Surrogate-model predictions

Q: What does surrogate r2SCAN+rVV10 give for I4/mcm W5Si3(101) on Fm-3m Pb(111)?
A: The work of separation per unit area is 2 J/m².

Q: What does surrogate r2SCAN+rVV10 give for Nb(110) on SrSnO3(001) (orthorhombic perovskite structure) (remark: this method failed a lab check: a work of adhesion's change between two substrates)?
A: The interface separation energy is 3.9 J/m².

Q: What does surrogate r2SCAN+rVV10 give for Pm (0001)/CoGe2 (110)?
A: The work of separation per unit area is 3.5 J/m².

Q: What does surrogate r2SCAN+rVV10 give for TiN (100)/WB2 (10-12)?
A: The work of separation per unit area is 2.6 J/m².

Task: estimate the surrogate r2SCAN+rVV10 result for MgB2 (0001)/Pt (111).
Answer: work of separation per unit area 4.5 J/m²

Q: What does surrogate r2SCAN+rVV10 give for YScO3 (100)/Li2S (110)?
A: The work of separation per unit area is 1.2 J/m².

Task: estimate the surrogate r2SCAN+rVV10 result for Fm-3m Co2MnSi(211) on Pm-3m ZrIr3(100).
Answer: work of separation per unit area 4.8 J/m²

Task: estimate the surrogate r2SCAN+rVV10 result for the B-terminated ScB2 (0001)/Ca (001) interface (remark: this method has passed no lab check, and failed one on pairs that react).
Answer: interface separation energy 3.6 J/m²